Machine-learning estimates, not calculations

| Formula | Space group | System | Method | Remark | Result |
|---|---|---|---|---|---|
| diamond-cubic germanium | - | Nᵢ–Cl_Ge pair | surrogate hybrid DFT (HSE06) | - | Eb (positive = bound) for Cl_Ge (q = +1) + Nᵢ (q = -1) ⇌ (Cl_Ge–Nᵢ) (q = 0) 1.85 eV |
| cubic gallium arsenide | - | Ge_Ga–As_Ga pair | estimated hybrid DFT (HSE06) | - | Eb (positive = bound) for As_Ga (q = 0) + Ge_Ga (q = +1) ⇌ (As_Ga–Ge_Ga) (q = +1) 0.08 eV |
| wurtzite gallium nitride | P6₃mc | Se_N–In_Ga pair | ML-predicted hybrid DFT (HSE06) | - | Eb (positive = bound) for In_Ga (q = 0) + Se_N (q = +1) ⇌ (In_Ga–Se_N) (q = +1) -0.19 eV |
| Al2O3 | C2/m | Se migration by the interstitial mechanism, θ-phase, charge 0 | ML-estimated hybrid DFT (HSE06) | - | migration barrier 0.26 eV |
| rhombohedral LaAlO3 | R-3c | Ge on La's site next to La on Al's site | ML-hybrid DFT (HSE06) | - | Eb (positive = bound) for Ge_La (q = -1) + La_Al (q = 0) ⇌ (Ge_La–La_Al) (q = -1) 0.67 eV |
| wurtzite aluminum nitride | - | Sbᵢ migration, singly positive | surrogate DFT (r2SCAN) | - | migration barrier 1.52 eV |
| monoclinic HfO2 | P21/c | interstitial Cr next to interstitial Li | surrogate hybrid DFT (HSE06) | shallow levels aren't counted | (5+/4+) CTL above the VBM 0.97 eV |
| 4H-SiC | P63mc | As on Si's site next to La on Si's site | surrogate hybrid DFT (HSE06) | shallow levels aren't counted | (+/0) CTL above the VBM 0.73 eV |